Estimated by a model fitted to DFT

{"compound": "cubic HoTl(110) on a rhombohedral KLaO2(0001) substrate", "method": "estimated r²SCAN+rVV10", "remark": "this method failed a lab check: work of separation", "work of separation [J/m²]": 0.37}
{"compound": "hexagonal Hf(10-10) on a hcp Os(0001) substrate", "method": "estimated r²SCAN+rVV10", "work of separation [J/m²]": 5.27}
{"compound": "cubic SrMg(100) on a tetragonal CoGa3(001) substrate", "method": "estimated r²SCAN+rVV10", "work of separation [J/m²]": 2.48}
{"compound": "Sr(001)/cubic perovskite-structured SrVO3(110) interface", "method": "estimated r²SCAN+rVV10", "remark": "this method has passed no lab check, and failed one on pairs that react", "work of separation [J/m²]": 1.61}
{"compound": "Pnma NiGe(001) on R-3c LaCuO3(01-12)", "method": "estimated r²SCAN+rVV10", "work of separation [J/m²]": 3.23}
{"compound": "orthorhombic Pt2Ge3(100) on a cubic Rb2Te(110) substrate", "method": "estimated r²SCAN+rVV10", "remark": "this method failed a lab check: work of separation", "work of separation [J/m²]": 0.95}
{"compound": "δ-NbN(100) on a half-Heusler TmNiSb(100) substrate", "method": "estimated r²SCAN+rVV10", "remark": "this method failed a lab check: work of separation", "work of separation [J/m²]": 1.89}
{"compound": "cubic SrO(100) on a tetragonal Ca4Sb2O(001) substrate", "method": "estimated r²SCAN+rVV10", "work of separation [J/m²]": 0.58}
{"compound": "cubic ZnGa2O4(110) on a rhombohedral Ba2BiSbO6(11-20) substrate", "method": "estimated r²SCAN+rVV10", "work of separation [J/m²]": 1.94}
{"compound": "P63/mmc Ti2GaC(0001) on Pm-3n V3Ge(100)", "method": "estimated r²SCAN+rVV10", "work of separation [J/m²]": 4.22}
{"compound": "I4/mmm NbGa3(001) on P-3m1 AgScSe2(10-12)", "method": "estimated r²SCAN+rVV10", "remark": "this method failed a lab check: work of separation", "work of separation [J/m²]": 1.53}
{"compound": "Re(0001)/Sr-terminated orthorhombic perovskite-structured SrZrO3(101) interface", "method": "estimated r²SCAN+rVV10", "remark": "this method failed a lab check: a work of adhesion's change between two substrates", "work of separation [J/m²]": 1.05}
{"compound": "cubic MgAu(110) on a cubic Si(100) substrate", "method": "estimated r²SCAN+rVV10", "remark": "this method failed a lab check: work of separation", "work of separation [J/m²]": 1.96}
{"compound": "I4/mcm TiSb2(110) on I4/mmm Ba4As2O(101)", "method": "estimated r²SCAN+rVV10", "remark": "this method failed a lab check: work of separation", "work of separation [J/m²]": 1.01}
{"compound": "tetragonal TiAl(001) on an orthorhombic Nb2C(100) substrate", "method": "estimated r²SCAN+rVV10", "work of separation [J/m²]": 4.12}
{"compound": "Fm-3m RbCl(100) on Fm-3m NaI(100)", "method": "estimated r²SCAN+rVV10", "work of separation [J/m²]": 0.32}
{"compound": "monoclinic Ni3Sn4(001) on a cubic BaNbO3(100) substrate", "method": "estimated r²SCAN+rVV10", "work of separation [J/m²]": 1.63}
{"compound": "Heusler Co2FeSi(110) on an orthorhombic LaGaO3(100) substrate", "method": "estimated r²SCAN+rVV10", "remark": "this method failed a lab check: work of separation", "work of separation [J/m²]": 2}
{"compound": "Im-3m Na(110) on C2/m Zn2V2O7(110)", "method": "estimated r²SCAN+rVV10", "remark": "this method failed a lab check: work of separation", "work of separation [J/m²]": 1.22}
{"compound": "β-Ta2N(0001) on an orthorhombic PtF4(010) substrate", "method": "estimated r²SCAN+rVV10", "remark": "this method failed a lab check: work of separation", "work of separation [J/m²]": 6.57}
{"compound": "Im-3m Cs(111) on P42/mnm V8N(100)", "method": "estimated r²SCAN+rVV10", "work of separation [J/m²]": 0.8}
{"compound": "olivine-type BeAl2O4(101) on an orthorhombic Ta3N5(110) substrate", "method": "estimated r²SCAN+rVV10", "work of separation [J/m²]": 2.04}
{"compound": "hexagonal Zr5Ge3(10-10) on a cubic TiW(110) [bcc (110)] substrate", "method": "estimated r²SCAN+rVV10", "work of separation [J/m²]": 4.37}
{"compound": "cubic RbI(100) on a cubic ZnS(110) substrate", "method": "estimated r²SCAN+rVV10", "work of separation [J/m²]": 0.27}